Estimates from a network trained on simulations

formula; space group; functional; elastic constant C66 [GPa]
tetragonal InIr2Ti2; P4/mbm; ML-r²SCAN; 72.1
tetragonal Ru2VTi3; P4/mmm; ML-r²SCAN; 83.1
orthorhombic Al2Ca3O5Cl2; P2_12_12_1; ML-r²SCAN; 45.3
tetragonal Bi4Pd3MgBa2; P-4m2; ML-r2SCAN+rVV10; 23.6
triclinic MoSnO3; P-1; ML-r²SCAN; 44.7
tetragonal MoMgO4; I4_1/amd; ML-r²SCAN; 16.0
monoclinic In2Ni; C2/m; ML-r²SCAN; 39.0
Cu3S2I2; P21/c; ML-r²SCAN; 15.4
orthorhombic CdInLa; Pnma; ML-r²SCAN; 36.2
monoclinic Ba2LaV2O9H; P2_1/m; ML-r2SCAN+U; 30.8
orthorhombic Os4AlGd7O20; Ima2; ML-r²SCAN; 75.1
Ti3Pd2Al; P4/mmm; ML-r²SCAN; 46.5
tetragonal ZnSc2SrS5; I4/mcm; ML-r²SCAN; 39.9
orthorhombic Cu3Cd2O5; Cmmm; ML-r²SCAN; 68.4
orthorhombic SnNi3C; Cmcm; ML-r²SCAN; 67.4
SrSmCuS3; Pnma; ML-r2SCAN+rVV10 and r2SCAN; 42.5
tetragonal Ir3RuSc4; I4/mmm; ML-r²SCAN; 80.4
MnGe2; I4/mmm; ML-r²SCAN; 76.3
orthorhombic Ca3Ge4Rh7; Cccm; ML-r²SCAN; 62.3
tetragonal Zr4C5; I4/m; ML-r²SCAN; 141.5
monoclinic SnMn2Hg2O8; C2/m; ML-r2SCAN+U; 21.8
monoclinic Al2IrY8; C2/m; ML-r²SCAN; 33.8
tetragonal YGe4Pd5; P4/mmm; ML-r²SCAN; 33.3
monoclinic GaY6As2S3; C2/m; ML-r²SCAN; 45.4